A fitted model's guesses.

ML-r2SCAN meta-GGA run on Ca3PdSn3Ge2 (space group P-62m) finished: estimated band gap = 0.00 eV
ML-r²SCAN+rVV10 run on Cs2 Na1 Ni2 Pt1 Te6 V1 (space group C2/m, no. 12) finished: estimated band gap = 0.17 eV